Rough figures, taken from calculations and perturbed at random

approximate HSE06 run on wurtzite GaN [P63mc], Sn in place of one Ga atom beside Li substituting for Ga finished: Fermi-level-dependent binding energy at the valence band's top = 0.11 eV
approximate HSE06 run on wurtzite AlN [P63mc], complex of Si in place of one Al atom and the N vacancy finished: association energy for Si_Al(+1) + v_N(-2) → Si_Al–v_N(-1) = 2.07 eV
approximate r2SCAN run on SiC [P63mc], +1 state of Mn in interstitial configuration, 4H (remark: The lowest form's or the saddle's largest moves, in the smaller cell and then in HSE06, add up to over 0.8 Å, so HSE06's value is less sure; At the highest saddle the closed shell isn't the lowest electronic state; If the spin changes on the way, to 2 unpaired electrons, the barrier in r2SCAN in the smaller cell could be as low as 3.01 eV; If the spin changes on the way, to 4 unpaired electrons, the barrier in r2SCAN could be as low as 2.41 eV; If the spin changes on the way, to 4 unpaired electrons, the barrier in HSE06 could be as low as 2.28 eV) finished: rate-limiting migration barrier (within the (0 0 1) plane) = 3.24 eV
approximate HSE06 run on monoclinic HfO2 [P21/c], nearest-neighbour pair of the Lu-on-Hf substitution and an extra Li atom between lattice sites finished: binding energy for all-neutral constituents = 5.22 eV
approximate HSE06 run on silicon, Pd on Si's site finished: transition level below conduction band (0/-1) = 0.44 eV
approximate HSE06 run on α-quartz SiO2, Sn on Si's site next to interstitial K (remark: the host may rearrange around Sn_Si–K_i(-1); the host may rearrange around K_i(-1)) finished: fixed-charge binding energy (q = -1) = 4.7 eV
approximate HSE06 run on monoclinic ZrO2, Mg replacing a Zr atom next to an Y atom occupying a Zr site (remark: the host may rearrange around Mg_Zr–Y_Zr(+1)) finished: transition level above valence band (+1/0) = 0.71 eV